Neither calculated nor measured, every value below is a machine-learned model's estimate of what the named method would find. Some random noise has been added.

If you need the complex binding energy (sum of the two neutral formation energies minus that of the neutral pair) for substitutional Sb as a nearest neighbour of interstitial Ag in Si, ML-estimated HSE06 gives 0.35 eV.
For the 1NN complex of a single B atom replacing Ge with a single Zr atom replacing Ge in SiGe, ordered as zinc blende (the real alloy is random), the neutral-pair binding energy at the ML-estimated HSE06 level of theory is about 0.1 eV.
Question: For silicon with an interstitial Sc atom sitting right next to a single Sc atom replacing Si, what is the defect-pair binding energy (all species neutral, positive for attraction) in ML-estimated HSE06? Answer: 2.3 eV.
ML-estimated HSE06 | one C atom in place of a host Ge atom adjacent to Nb at a site normally held by Si in SiGe, ordered as zinc blende (the real alloy is random) | pair binding strength (energy by which the neutral pair lies below its separate neutral constituents) | about 1.5 eV
For the binding energy (energy released when two neutral defects form a neutral pair) for a defect pair in SiGe, ordered as zinc blende (the real alloy is random) with one Na atom in an interstitial position next to F occupying one Ge site, the ML-estimated HSE06 value is 1.55 eV.
Our ML-estimated HSE06 estimate of the pair binding strength (energy by which the neutral pair lies below its separate neutral constituents) for a single Sc interstitial in the first coordination shell of As substituting for Si in Si is 0.5 eV.
The interstitial detachment energy (cost of moving the added interstitial far from the cluster, all species neutral) that ML-estimated HSE06 assigns to a dopant-vacancy complex of composition As4V in Si after capturing Ru at an interstitial site is about 1.6 eV.
Result for a single MgGa3V defect in Si (remark: all defects neutral), ML-estimated HSE06 level, overall binding energy: 6.1 eV.
ML-estimated HSE06 puts the pair binding energy (energy of the isolated neutral defects minus that of the neutral pair) for substitutional H on the Ge site in the first coordination shell of a substitutional Mo atom in germanium at 1.6 eV.
For the complex formed when an interstitial C atom joins a complex of one vacancy and two In on adjoining lattice sites in silicon (remark: all defects neutral), the interstitial-to-cluster binding energy expected from ML-estimated HSE06 is 4.4 eV.
For S at a site normally held by Si directly beside the B interstitial in SiGe (F-43m), the defect binding energy (pair and separate parts all uncharged, positive means bound) at the ML-estimated HSE06 level of theory is about 2.6 eV.
Going by ML-estimated HSE06, the neutral-state binding energy for the nearest-neighbour configuration of substitutional S and one H atom in an interstitial position in Ge (Fd-3m) should be 1.89 eV.
